Crystal; Symmetry; Functional; Estimated band gap with spin-orbit coupling [eV]
monoclinic HfBe6Al2SnTe8Se5; No. 12; ML-r2SCAN+rVV10; 0.27
tetragonal Ti2VAuBi; No. 129; ML-r²SCAN; 0.00
Y15GaZr16O56; R-3m; ML-HSE06; 5.01
monoclinic Ca6Sn2BiSb2Se12; No. 7; ML-r2SCAN+rVV10; 0.01